# Machine-learning estimates for possibly hypothetical materials (not calculations)

Formula, Space group, Method, Estimated band gap [eV]
tetragonal GaCd₄, "I4/mmm, tetragonal", ML-vdW-DF-cx, 0.00
tetragonal Y₄Si₂C, "I4/mmm, tetragonal", ML-r2SCAN, 0.00